# Surrogate-model predictions for possibly hypothetical materials (not simulated directly)

[ML-r²SCAN+rVV10 with HSE06 band edges] SnF3 (111) [Fm-3m] grown on NdGaO3 (110) [Pnma] (remark: 4f levels left out): valence offset (film less substrate) = 0.40 eV
[ML-DFT-r2SCAN] Ti3EuO (space group Cmcm): estimated band gap = 0.00 eV
[ML-DFT-r2SCAN] orthorhombic CsLa3O5 (space group Pnma): shear modulus = 24.9 GPa
[ML-r²SCAN+rVV10 with HSE06 band edges] monolayer SnO on Sn(101) (remark: this method failed a lab check): electron barrier = 1.80 eV